Task: estimate the ML-r²SCAN+rVV10 result for Mn1 S5 Sr2 Zr1 in Cmc21.
Answer: largest frequency gap in the phonon band structure 7 cm-1